Surrogate-model predictions

Calculations on tetragonal V3B2(110) deposited on perovskite PrScO3(001) with ML-r2SCAN+rVV10 (remark: this method failed a lab check: work of separation) yield a work of separation of 2.59 J/m².
With ML-r2SCAN+rVV10, we obtain for α-Pt2Si(101) deposited on trigonal TiSe2(0001) a work of separation of 0.84 J/m².
Calculations on Ir(111) on top of HfGeO4(001) with ML-r2SCAN+rVV10 (remark: this method failed a lab check: a work of adhesion's change between two substrates) yield a work of separation of 1.08 J/m².
Calculations on Im-3m K(110) on P63/mmc AlTi4N3(0001) with ML-r2SCAN+rVV10 yield a work of separation of 1.07 J/m².
Calculations on Pna21 ZnGeN2(100) on Pbca HfO2(001) with ML-r2SCAN+rVV10 yield a work of separation of 1.83 J/m².
With ML-r2SCAN+rVV10, we obtain for tetragonal AgGaS2(110) deposited on orthorhombic SrCaSi(001) a work of separation of 1.65 J/m².
With ML-r2SCAN+rVV10, we obtain for cubic GeTe(110) deposited on hexagonal InN(11-20) a work of separation of 1.06 J/m².
With ML-r2SCAN+rVV10, we obtain for monoclinic Co2Al9(001) deposited on α-Mg3Sb2(10-11) (remark: this method failed a lab check: work of separation) a work of separation of 1.16 J/m².
With ML-r2SCAN+rVV10, we obtain for rock-salt CdO(100) deposited on cubic MnS(100) a work of separation of 0.88 J/m².
With ML-r2SCAN+rVV10, we obtain for Fm-3m Pt(110) on Cc Cu2SiSe3(010) (remark: this method failed a lab check: work of separation) a work of separation of 2.39 J/m².
With ML-r2SCAN+rVV10, we obtain for Cmc21 BaMgF4(010) on I4/mmm La2O2Te(103) a work of separation of 0.63 J/m².
Calculations on D03 Fe3Si(111) deposited on monoclinic ZnSiO3(110) with ML-r2SCAN+rVV10 (remark: this method failed a lab check: work of separation) yield a work of separation of 1.7 J/m².
Calculations on I4/mcm CoSn2(110) on Fm-3m ZrO2(110) with ML-r2SCAN+rVV10 (remark: this method failed a lab check: work of separation) yield a work of separation of 0.83 J/m².
Calculations on bcc Cr(110) deposited on cubic LaMg2(100) with ML-r2SCAN+rVV10 yield a work of separation of 2.51 J/m².
Calculations on Na(110) on MgSiN2(100) (β-NaFeO2 structure) with ML-r2SCAN+rVV10 (remark: this method failed its lab check) yield a work of separation of 1.06 J/m².
With ML-r2SCAN+rVV10, we obtain for P6/mmm NbB2(0001) on P-3m1 TiTe2(0001) a work of separation of 1.96 J/m².